## Cu₂SrCdBr₆ (space group R3)
ML-r²SCAN shifted to the HSE06 gap + spin-orbit coupling results
Δn at 589 nm: 0.045

## C₄H₅ZnClN₂O₃ (space group P2₁/c)
ML-r²SCAN+rVV10 shifted to the HSE06 gap results
Δn at 589 nm: 0.205

## K₃MnH₅ (space group I4/mcm)
ML-r²SCAN shifted to the HSE06 gap results
Δn at 589 nm: 0.0143

## RbAlW2O8 (space group P-3m1)
ML-r²SCAN shifted to the HSE06 gap results
Δn at 589 nm: 0.035

## CsRbZnBr₄ (space group P2₁/m)
ML-r²SCAN shifted to the HSE06 gap + spin-orbit coupling results
Δn at 589 nm: 0.0180

## BaSnP₂O₇ (space group P1̄)
ML-r²SCAN shifted to the HSE06 gap results
Δn at 589 nm: 0.057

## Ba3MgTiWO9 (space group P63mc)
ML-r²SCAN shifted to the HSE06 gap results
Δn at 589 nm: 0.028

## TlZrO₂F (space group P2₁/m)
ML-r²SCAN+rVV10 shifted to the HSE06 gap results
Δn at 589 nm: 0.146

## Cs2TcHO5 (space group I4mm)
ML-r²SCAN+rVV10 shifted to the HSE06 gap results
Δn at 589 nm: 0.066

## Na₆Ge₂Mo₃Se₉S₅ (space group P4̄m2)
ML-r²SCAN+rVV10 shifted to the HSE06 gap results
Δn at 589 nm: 0.246

## Na₃Mg₂AuO₆ (space group C2/m)
ML-r²SCAN shifted to the HSE06 gap results
Δn at 589 nm: 0.182

## CsZrS2F (space group P21/m)
ML-r²SCAN shifted to the HSE06 gap results
Δn at 589 nm: 0.60

## YTa₃O₉ (space group P2₁/m)
ML-r²SCAN shifted to the HSE06 gap results
Δn at 589 nm: 0.094

## Na₂Eu(SiO₃)₂ (space group P1)
ML-r²SCAN shifted to the HSE06 gap results
Δn at 589 nm: 0.030

## Sb₂Te₃ (space group R3̄c)
ML-r²SCAN+rVV10 shifted to the HSE06 gap results
Δn at 589 nm: 0.68

## Li₂UCeN₄ (space group I4₁/a)
ML-r²SCAN shifted to the HSE06 gap results
Δn at 589 nm: 0.200

## HfTiO₄ (space group I4₁md)
ML-r²SCAN shifted to the HSE06 gap results
Δn at 589 nm: 0.123

## RbSr₂OsO₅ (space group Immm)
ML-r²SCAN shifted to the HSE06 gap results
Δn at 589 nm: 0.49

## Mg₃Nb₂Cr₂O₁₁ (space group Pc)
ML-r²SCAN shifted to the HSE06 gap + spin-orbit coupling results
Δn at 589 nm: 0.069

## BeSnN₂ (space group Pna2₁)
ML-r²SCAN shifted to the HSE06 gap results
Δn at 589 nm: 0.082

## AgAl(IO3)4 (space group P-1)
ML-r²SCAN+rVV10 shifted to the HSE06 gap results
Δn at 589 nm: 0.161

## Mn(CrO4)Cl (space group C2/c)
ML-r²SCAN+U shifted to the HSE06 gap results
Δn at 589 nm: 0.58

## Li₂TeO(P₂O₇) (space group C2/m)
ML-r²SCAN+U shifted to the HSE06 gap results
Δn at 589 nm: 0.102

## C₂H₄As₈O₂Rb₂ (space group P2₁/c)
ML-r²SCAN+rVV10 shifted to the HSE06 gap results
Δn at 589 nm: 0.49

## LiSnO₂(NO₃)₃ (space group P2₁2₁2₁)
ML-r²SCAN shifted to the HSE06 gap results
Δn at 589 nm: 0.083

## AuRhSe₂ (space group R3̄m)
ML-r²SCAN shifted to the HSE06 gap results
Δn at 589 nm: 0.44

## HfMnCuSnTe6 (space group P3)
ML-r²SCAN+rVV10 shifted to the HSE06 gap results
Δn at 589 nm: 0.42

## KLiMnSe₂ (space group I4̄m2)
ML-r²SCAN+rVV10 shifted to the HSE06 gap results
Δn at 589 nm: 0.091

## RbNaYCl₅ (space group C2/c)
ML-r²SCAN+rVV10 shifted to the HSE06 gap results
Δn at 589 nm: 0.0202

## Si2C3H6Cl4 (space group P-1)
ML-r²SCAN+rVV10 shifted to the HSE06 gap results
Δn at 589 nm: 0.045

## Y₇NbV₈O₃₂ (space group I4₁/a)
ML-r²SCAN shifted to the HSE06 gap results
Δn at 589 nm: 0.117

## CaCuYS3 (space group Cmcm)
ML-r²SCAN shifted to the HSE06 gap results
Δn at 589 nm: 0.070